{"compound": "ordered Sb₂Te₁.₅Se₁.₅", "space_group": "R3m", "method": "ML-r2SCAN+rVV10", "shear modulus [GPa]": 20}